Estimated by a model fitted to DFT

Compound	Space group	Case	Theory	Remark	Result
zinc-blende InP	-	vacancy-mediated Se_P (V_P partner) in the -2 charge state	ML-predicted HSE06	-	migration energy 2.44 eV
wurtzite AlN	P63mc	Nb at a site normally held by Al in the first coordination shell of Y occupying one Al site	ML-HSE06	-	binding energy (positive if they attract) (between neutral defects) 0.29 eV
α-Ge	-	Te_Ge substitutional defect as a nearest neighbour of Pt on the Ge sublattice	ML-predicted HSE06	-	binding energy (positive if they attract) (between neutral defects) 1.85 eV
4H-SiC	P63mc	vanadium (V, which isn't a vacancy) on C's site next to interstitial C	ML-hybrid DFT (HSE06)	-	binding energy of the complex (energy cost of separating the pair) for Fermi level in the middle of the gap 1.61 eV
CuAu-I ordered InGaAs2	-	Be on In's site next to interstitial Fe, an ordered alloy	surrogate HSE06	-	binding energy (positive if they attract) (Be_In(-1) + Fe_i(+1) → Be_In–Fe_i(0)) 0.57 eV
α-quartz SiO2	-	interstitial potassium beside scandium in place of one silicon atom	ML-predicted HSE06	shallow levels aren't counted	transition level below conduction band (0/-2) 0.48 eV
zinc-blende CdTe	-	+2 state of Cu on interstitial sites	ML-predicted r2SCAN	-	kinetic barrier to long-range diffusion 0.51 eV
bixbyite In2O3	-	Ta substituting for In beside substitutional In on the O sublattice	ML-predicted HSE06	shallow levels aren't counted	transition level above valence band (+5/+2) 1.28 eV
monoclinic HfO2	-	O_Hf-V_Hf pair	ML-predicted HSE06	-	binding energy of the -8 complex -1.54 eV
monoclinic ZrO2	-	carbon in place of one oxygen atom next to sulfur at an oxygen site	estimated HSE06	shallow levels aren't counted	0/-2 thermodynamic level (from VBM) 3.6 eV
bulk 2H-MoS2	-	complex of titanium replacing a molybdenum atom and substitutional titanium on the molybdenum sublattice	ML-estimated HSE06	shallow levels aren't counted	thermodynamic -2/-3 level above the valence band 1.26 eV
Cu2O	Pn-3m	Sn migration by the interstitial mechanism, cuprite, charge +2	surrogate r2SCAN	-	energy barrier for diffusion (excluding formation) 0.57 eV
hexagonal GaN	-	Be atom at an interstitial site paired with a N interstitial	ML-HSE06	shallow levels aren't counted	depth of the +3/+2 level below the CBM 3.06 eV
NiSi2	Fm-3m	Bi hopping via vacancies, fluorite-type, on Si's site, paired with a vacancy of Si	surrogate r2SCAN	-	rate-limiting migration barrier 1.95 eV
β-Si3N4	-	Be_Si-O_N complex	surrogate HSE06	shallow levels aren't counted	ε(-1/-3) − E_V 5.64 eV
anatase TiO2	I41/amd	one W atom in place of a host Ti atom directly beside Mo occupying one Ti site	ML-predicted HSE06	-	energy gain upon Mo_Ti(+1) + W_Ti(+2) → Mo_Ti–W_Ti(+3) -0.15 eV
zircon, ZrSiO4	-	C_O substitution paired with substitutional cadmium on the zirconium sublattice	ML-estimated HSE06	-	energy gain upon C_O(+6) + Cd_Zr(-2) → C_O–Cd_Zr(+4) 3.91 eV
HfZrO4	Pc	single Hf vacancy paired with the P_Hf substitutional defect at nearest-neighbour distance, an ordered alloy	ML-predicted HSE06	-	binding energy at E_F = the conduction band's bottom -0.88 eV
diamond	-	interstitially diffusing S, q = -2	ML-r2SCAN	-	kinetic barrier to long-range diffusion 4.03 eV
sapphire (Al2O3)	-	complex of Mg at an Al site and Mg at an Al site	ML-HSE06	-	binding energy (positive if they attract) (Fermi level at mid-gap) -0.51 eV
diamond cubic Si	Fd-3m	oxygen atom at an interstitial site beside interstitial nickel	ML-predicted HSE06	-	binding energy (positive if they attract) (Ni_i(0) + O_i(0) → Ni_i–O_i(0)) 0.36 eV
hafnon, HfSiO4	-	first-neighbour pair formed by one Ga atom in place of a host O atom and substitutional Zr on the Hf site	surrogate HSE06	-	binding energy (positive if they attract) (Ga_O(0) + Zr_Hf(0) → Ga_O–Zr_Hf(0)) 0.37 eV
InGaZnO4	P2/m	W substituting for In and Ta on the In sublattice side by side, an ordered alloy	ML-estimated HSE06	-	binding energy when E_F lies at the valence band's top -1.3 eV
bulk 2H-WS2	-	C on S's site next to Mg on W's site	ML-predicted HSE06	-	binding energy with the Fermi level at mid-gap 0.34 eV